# ML estimates for materials that may not exist (not calculations)

Compound, Symmetry, Case, Method, Remark, Result
"amorphous Ni-Si-W (25 at.% Si and 4 at.% W, balance Ni)", -, -, ML-r²SCAN, a learned potential made the glass, mean bond length ⟨d⟩ 2.489 Å
Nb6B2O, P-31m, -, ML-r²SCAN, -, elastic stiffness C11 396 GPa
Na3In(OH)6, R-3c, -, ML-r²SCAN, -, m_h* along c 8.2 m_0
La2Sc4TiAl6Co8, P-6m2, -, ML-r²SCAN, -, interband contribution to ε_2 at 5 eV 7.17
aluminum phosphide AlP3, Imm2, -, ML-r²SCAN, -, interband contribution to ε_2 at 2 eV 5.30
cesium beryllium hydride Cs2BeH4, Pnma, -, ML-HSE06, -, estimated direct gap E_g^dir 5.46 eV
Zr5Mn7Si2Rh, Amm2, (111) facet, ML-r²SCAN, -, isotropic surface stress f (tensile positive) 0.86 N/m
Na2(NH3)8Ge3H3, P2_1/m, -, ML-r2SCAN+rVV10 shifted to the HSE06 gap, -, estimated absorption threshold measured from the band-gap energy 0.171 eV
C12H8Br2FeAg4S8, P-1, -, ML-r2SCAN+rVV10, -, energy distance to the next-lowest conduction band with the same spin orientation 0.08 eV
F-43m SiC(110) on P42/mnm IrO2(100), -, -, ML-r2SCAN+rVV10, -, shortest nearest-neighbour distance across the interface 1.60 Å
TaGe2(0001)/WSe2(0001) junction, -, -, ML-r2SCAN+rVV10, -, shortest nearest-neighbour distance across the interface 2.78 Å
hafnium silicide Hf5Si3, P6_3/mcm, -, ML-r²SCAN, -, lattice vibrational free energy at 298 K -13 meV atom⁻¹
Li5AgSe3, C2/c, -, ML-r²SCAN, -, E(VB) − E(VB−1) 0.038 eV
VMoF6, Fm-3m, -, ML-r2SCAN+U, -, Young's modulus 99 GPa
rubidium sodium protactinium fluoride RbNaPaF6, P-31c, -, ML-r²SCAN, -, formation energy with SOC -3.58 eV/atom
BaSrLa2Rh, P4/mmm, -, ML-r²SCAN, -, interband contribution to ε_2 at 3 eV 8.3
intermetallic Pt5Ti2Ga, Immm, -, ML-r²SCAN, -, interband contribution to ε_2 at 5 eV 9.7
rubidium cadmium gallium fluoride Rb2Cd3GaF12, R-3m, -, ML-r²SCAN, -, magnetic moment 0.064 μB/atom
LiRa2PO2N2, Cmc2_1, -, ML-r2SCAN + SOC, -, hole-band spin splitting 1.08 meV
CaSeO3, P2_1, -, ML-r2SCAN shifted to the HSE06 gap, -, estimated absorption threshold measured from the band-gap energy 0.088 eV
barium lanthanum cobalt oxide BaLaCoO4, Pnma, -, ML-r2SCAN+U, -, separation of the two highest valence bands in the VBM spin channel 0.000 eV
AcB2C, R-3m, -, ML-r²SCAN, -, "ω_p,max 3.49 eV"
"CaAgAs(10-10) on top of trigonal SiO2(10-11), lattice match 2", -, -, ML-r2SCAN+rVV10 with HSE06 band edges, -, conduction band offset E_c(CaAgAs) − E_c(SiO2) -2.55 eV
Sc2SeS3, P3m1, -, ML-r2SCAN+rVV10, -, m_h* (ab plane) 0.80 m_0